Estimates, from a fitted model

# ML-estimated specific electrical resistance [μΩ-cm]; ML-estimated shear modulus μ [GPa]; ML-estimated compression modulus [GPa]; ML-estimated formation enthalpy [eV/atom]
Na₁.₇Cs₀.₁Mo₆Se₆, 118, 19.9, 39.2, -0.69
FePt₃N, 123, 76, 244, -0.06
NaOs₂O₆, 262, 73, 160, -1.22
Pr₅MnIn₃, 173, 25.1, 51, -0.48
LaPbSn2, 37.9, 20.7, 51, -0.62
BiP, 133, 22.7, 43.8, -0.02
HfSmN, 73, 66, 127, -1.36
Ru₂₄Ge₁₃₆, 109, 59, 106, -0.11
Ti₂.₆AlO₀.₄, 128, 63, 135, -0.86
Zr3TiNi2, 143, 27.3, 120, -0.37
MnRh₂P, 57, 78, 194, -0.65
CaAs₅Ni₂Sb₃, 75, 39.3, 82, -0.33
Nd₃Zn₂₃Si₁₁, 50.0, 56, 86, -0.23
Zr₅Pt₂, 182, 39.2, 134, -0.75
Sc₀.₉₅Mn₀.₀₅, 90, 30.0, 59, -0.12
HfSi1.2S0.8, 32.7, 99, 154, -1.15